{"formula": "Sb₁₆Se₇", "sg": "I-43m", "case": "(110) facet", "xc": "an ML model of the study of adsorption in HSE06 (starting from r²SCAN's structures)", "DFT-HSE06 adsorption energy of atomic carbon [eV]": 4.3}
{"formula": "Ti₅Ge₄", "sg": "P6₃/mcm", "case": "Ge–Ti antisite pair, charge: 0", "xc": "ML-r2SCAN meta-GGA", "site-exchange energy for two neighboring atoms [eV]": 4.1}
{"formula": "FeZr(BO₃)₂", "sg": "R-3", "xc": "ML-r²SCAN+U", "conduction-band effective mass [m_0]": 5}
{"formula": "PtSn₃Se₄S₄", "sg": "P-3m1", "case": "(10-10) facet", "xc": "ML-r²SCAN+rVV10", "surface energy γ [J/m^2]": 0.7}